Estimated by a model fitted to DFT

crystal  theory  work of interfacial separation [J m⁻²]
LaRh<sub>2</sub>(111) deposited on Pt<sub>3</sub>Si(11-1)  ML-predicted r2SCAN+rVV10  3.5